Estimated by a model fitted to DFT

Calculations on cubic Cu(100) deposited on orthorhombic InPO4(011) with estimated r²SCAN+rVV10 (remark: this method failed a lab check: work of separation) yield a separation work of 1.29 J/m^2.
Calculations on Sn(100) deposited on quartz-type GeO2(0001) with estimated r²SCAN+rVV10 (remark: this method failed a lab check: a work of adhesion's change between two substrates) yield an ideal work of separation (W_sep) of 0.34 J/m^2.